Surrogate-model predictions (not simulated directly).

CaSr2O3 in Fddd, F interstitial; an ML model of the study of a defect (r²SCAN, against HSE06's band edges) (remark: further charges may be stable); defect formation energy E_f (E_F at midgap, most favorable chemical potentials) 1.65 eV
Tl3Te2SO9F3 in P2_1/m, O-on-F antisite, at the allowed chemical potentials that minimize its formation energy; ML-r²SCAN with HSE06 band edges (remark: further charges may be stable); midgap formation energy 0.49 eV
PbSeO3 (lead(II) selenite) in R3m, Pb vacancy, at the allowed chemical potentials that minimize its formation energy; ML-r²SCAN+rVV10 with HSE06 band edges (remark: further charges may be stable); midgap formation energy 0.45 eV
Mg2TiO4 in P4_2/mbc, Mg vacancy, at the allowed chemical potentials that minimize its formation energy; ML-r²SCAN with HSE06 band edges (remark: further charges may be stable); midgap formation energy 1.83 eV
Sr2GeO4 (strontium orthogermanate) in I4/mmm, H interstitial; an ML model of the study of a defect (r²SCAN, against HSE06's band edges) (remark: further charges may be stable); defect formation energy E_f (E_F at midgap, most favorable chemical potentials) 0.95 eV
ordered Ga0.25Al0.75P in P-43m, substitutional Zn impurity at the Ga site; an ML model of the study of a defect (r²SCAN+rVV10, against HSE06's band edges) (remark: further charges may be stable); defect formation energy E_f (E_F at midgap, most favorable chemical potentials) 0.25 eV
In2Ge2O7 (indium digermanate) in Fd-3m, H interstitial; an ML model of the study of a defect (r²SCAN, against HSE06's band edges) (remark: further charges may be stable); defect formation energy E_f (E_F at midgap, most favorable chemical potentials) -0.05 eV
Mg4BrClF6 in P1, Mg vacancy, at the allowed chemical potentials that minimize its formation energy; ML-r²SCAN+rVV10 with HSE06 band edges (remark: further charges may be stable); midgap formation energy 1.01 eV